Surrogate-model predictions

CoGa3 (111) on cubic carbon (111) by ML-estimated r2SCAN+rVV10 (remark: this method failed a lab check: work of separation) → work of separation 3.72 J/m²
zirconium disilicide (021) on lithium (110) by ML-estimated r2SCAN+rVV10 → work of separation 1.95 J/m²
dititanium carbide (111) on sodium (111) by ML-estimated r2SCAN+rVV10 → work of separation 1.4 J/m²
copper niobium selenide (100) on zinc germanium arsenide (100) by ML-estimated r2SCAN+rVV10 → work of separation 0.7 J/m²
P-4m2 AlGaAs2(100) [zincblende (110)] on I4/mmm Na2HgO2(001) by ML-estimated r2SCAN+rVV10 → work of separation 0.27 J/m²
P63/mmc Mg(0001) on P-3m1 MgCl2(0001) by ML-estimated r2SCAN+rVV10 (remark: this method failed a lab check: work of separation) → work of separation 0.12 J/m²
tetragonal barium titanate (100) on Li2AgSb (110) by ML-estimated r2SCAN+rVV10 → work of separation 1.4 J/m²
lanthanum fluorosulfide (001) on Ba2NF (0001) by ML-estimated r2SCAN+rVV10 → work of separation 1.13 J/m²
scandium monogermanide (001) on gallium fluoride (01-12) by ML-estimated r2SCAN+rVV10 (remark: this method failed a lab check: work of separation) → work of separation 1.55 J/m²
TiRe (100) on zinc antimonate (100) by ML-estimated r2SCAN+rVV10 (remark: this method failed a lab check: work of separation) → work of separation 4.22 J/m²
orthorhombic barium titanate (010) on gadolinium tantalate (001) by ML-estimated r2SCAN+rVV10 → work of separation 1.62 J/m²
Fd-3m Fe3O4(110) on P-43m Cu3NbSe4(110) by ML-estimated r2SCAN+rVV10 (remark: this method failed a lab check: work of separation) → work of separation 1.28 J/m²